Neural-network predictions.

monoclinic CH<sub>6</sub>Cl<sub>6</sub>N<sub>3</sub>Sb in P2<sub>1</sub>/c, no. 14
functional: ML-r2SCAN+rVV10
effective mass of electrons: 1.71 m0

Sr6PoSe5 in C2/m
functional: ML-HSE06 with spin–orbit coupling
effective mass of electrons: 0.37 m0

CeCl3·7H2O in P-1
functional: ML-r2SCAN
effective mass of electrons: 39 m0

monoclinic KTcF<sub>5</sub> in C2/c, no. 15
functional: ML-r2SCAN
effective mass of electrons: 4.6 m0

tetragonal CsZnHg<sub>4</sub>As<sub>2</sub>Cl<sub>9</sub> in I-4, no. 82
functional: ML-r2SCAN+rVV10
effective mass of electrons: 1.33 m0

monoclinic CH<sub>5</sub>NaO<sub>6</sub>As<sub>2</sub> in P2<sub>1</sub>/c, no. 14
functional: ML-r2SCAN+rVV10
effective mass of electrons: 0.73 m0

Rb3NbO6 in P1
functional: ML-r2SCAN
effective mass of electrons: 4.5 m0

orthorhombic C<sub>4</sub>H<sub>6</sub>BF<sub>4</sub>LiO<sub>2</sub> in P2<sub>1</sub>2<sub>1</sub>2<sub>1</sub>, no. 19
functional: ML-r2SCAN+rVV10
effective mass of electrons: 8.5 m0

tetragonal Rb<sub>2</sub>K<sub>2</sub>OCl<sub>2</sub> in I4/mmm, no. 139
functional: ML-r2SCAN+rVV10
effective mass of electrons: 0.45 m0

monoclinic RbC<sub>3</sub>ON<sub>3</sub> in P2<sub>1</sub>/c, no. 14
functional: ML-r2SCAN
effective mass of electrons: 10.0 m0

tetragonal Ca<sub>2</sub>CuO<sub>2</sub>Br<sub>2</sub> in I4/mmm, no. 139
functional: ML-r2SCAN+rVV10
effective mass of electrons: 1.08 m0

Y2TeO6 in P212121
functional: ML-r2SCAN
effective mass of electrons: 0.65 m0

trigonal RaMgCr<sub>2</sub>O<sub>8</sub> in P-3m1, no. 164
functional: ML-r2SCAN
effective mass of electrons: 5.5 m0

monoclinic Sr2CoTaO6 in C2/m
functional: ML-r2SCAN+U
effective mass of electrons: 0.81 m0

monoclinic Rb<sub>2</sub>HgIBr<sub>3</sub> in P2<sub>1</sub>/m, no. 11
functional: ML-r2SCAN+rVV10
effective mass of electrons: 0.53 m0

monoclinic C<sub>7</sub>H<sub>5</sub>O<sub>2</sub>Cl in P2<sub>1</sub>, no. 4
functional: ML-r2SCAN+rVV10
effective mass of electrons: 5.6 m0

tetragonal LiC<sub>2</sub> in I4/mmm, no. 139
functional: ML-r2SCAN
effective mass of electrons: 0.47 m0

orthorhombic CsMoVO<sub>6</sub> in Ima2, no. 46
functional: ML-r2SCAN
effective mass of electrons: 4.6 m0

monoclinic AgMo<sub>2</sub>O<sub>2</sub>(AsO<sub>4</sub>)(As<sub>2</sub>O<sub>7</sub>) in P2<sub>1</sub>/c, no. 14
functional: ML-r2SCAN+U
effective mass of electrons: 5.8 m0

tetragonal Rb<sub>2</sub>CuPuO<sub>6</sub> in I4/mmm, no. 139
functional: ML-r2SCAN
effective mass of electrons: 2.72 m0

rhombohedral Rb<sub>2</sub>BaMo<sub>2</sub>O<sub>8</sub> in R-3m, no. 166
functional: ML-r2SCAN
effective mass of electrons: 3.5 m0

monoclinic SrBiCrPdO<sub>6</sub> in P2<sub>1</sub>, no. 4
functional: ML-r2SCAN+U
effective mass of electrons: 1.21 m0

orthorhombic Y<sub>2</sub>ScSbO<sub>7</sub> in Imma, no. 74
functional: ML-r2SCAN
effective mass of electrons: 0.57 m0

triclinic C<sub>22</sub>H<sub>30</sub>NiS<sub>4</sub> in P-1, no. 2
functional: ML-r2SCAN+rVV10
effective mass of electrons: 7.5 m0